Estimated by a model fitted to DFT

BaPd (010) [Cmcm]/ErMg (110) [Pm-3m] interface by ML-estimated r2SCAN+rVV10 -> work of separation 1.15 J/m^2
Nb5Ge3 (211) [I4/mcm]/Ta (110) [Im-3m] interface by ML-estimated r2SCAN+rVV10 -> work of separation 4.14 J/m^2
Cu2CdGeTe4 (110) [I-42m]/Cu2O (110) [Pn-3m] interface by ML-estimated r2SCAN+rVV10 -> work of separation 1.27 J/m^2
Cu (001)/Al-ended 211 MAX-structured Ta2AlC (0001) by ML-estimated r2SCAN+rVV10 (remark: this method has passed no lab check, and failed one on pairs that react) -> work of separation 3.57 J/m^2
PrH2 (110) [Fm-3m]/LaSn3 (110) [Pm-3m] interface by ML-estimated r2SCAN+rVV10 -> work of separation 1.33 J/m^2
Bi(0001) on SnO2-ended BaSnO3(001) (cubic perovskite structure) by ML-estimated r2SCAN+rVV10 (remark: this method failed a lab check: a work of adhesion's change between two substrates) -> work of separation 0.7 J/m^2
P63/m LaBr3(10-10) on I4/mmm CaO2(001) by ML-estimated r2SCAN+rVV10 -> work of separation 0.21 J/m^2
Ti5Si4 (001) [P41212]/KZnF3 (100) [Pm-3m] interface by ML-estimated r2SCAN+rVV10 (remark: this method failed a lab check: work of separation) -> work of separation 1.87 J/m^2
HoHg (110) [Pm-3m]/IrSi (101) [Pnma] interface by ML-estimated r2SCAN+rVV10 -> work of separation 2.82 J/m^2
CrB (010) [Cmcm]/YB2 (11-20) [P6/mmm] interface by ML-estimated r2SCAN+rVV10 -> work of separation 3.94 J/m^2
TaNi3 (010) [Pmmn]/Ca2Pt3O8 (0001) [R-3m] interface by ML-estimated r2SCAN+rVV10 (remark: this method failed a lab check: work of separation) -> work of separation 3.33 J/m^2
Pd2B (010) [Pnnm]/MnPt (110) [P4/mmm] interface by ML-estimated r2SCAN+rVV10 -> work of separation 3.03 J/m^2
Hf5Te4 (110) [I4/m]/CuBSe2 (110) [I-42d] interface by ML-estimated r2SCAN+rVV10 (remark: this method failed a lab check: work of separation) -> work of separation 0.73 J/m^2
K (110) [Im-3m]/Pt (100) [Fm-3m] interface by ML-estimated r2SCAN+rVV10 -> work of separation 1.79 J/m^2
Mg2GeO4 (110) [Fd-3m]/CuInSe2 (110) [I-42d] interface by ML-estimated r2SCAN+rVV10 -> work of separation 1.35 J/m^2
Ir (111) [Fm-3m]/Co (0001) [P63/mmc] interface by ML-estimated r2SCAN+rVV10 -> work of separation 4.83 J/m^2
PrCuS2 (001) [P21/c]/ScAlN2 (010) [Pmc21] [wurtzite (10-10)] interface by ML-estimated r2SCAN+rVV10 -> work of separation 1.4 J/m^2
Re (10-10) [P63/mmc]/YSi2 (10-11) [P6/mmm] interface by ML-estimated r2SCAN+rVV10 -> work of separation 3.57 J/m^2
TaN (100) [Fm-3m]/Mo (111) [Im-3m] interface by ML-estimated r2SCAN+rVV10 -> work of separation 3.51 J/m^2
InGaN2 (010) [Pmc21] [wurtzite (10-10)]/LiBr (100) [Fm-3m] interface by ML-estimated r2SCAN+rVV10 -> work of separation 0.75 J/m^2
Ce (111)/spinel-structured MgAl2O4 (001) by ML-estimated r2SCAN+rVV10 (remark: this method failed a lab check: a work of adhesion's change between two substrates) -> work of separation 1.14 J/m^2
Im-3m Mo(111) on P63/m Si3N4(10-10) by ML-estimated r2SCAN+rVV10 (remark: this method failed a lab check: work of separation) -> work of separation 3.13 J/m^2
InP (110) [F-43m]/ScAlO3 (001) [Pnma] interface by ML-estimated r2SCAN+rVV10 -> work of separation 0.77 J/m^2
Ir3Si (101) [I4/mcm]/HoHg (110) [Pm-3m] interface by ML-estimated r2SCAN+rVV10 -> work of separation 3.63 J/m^2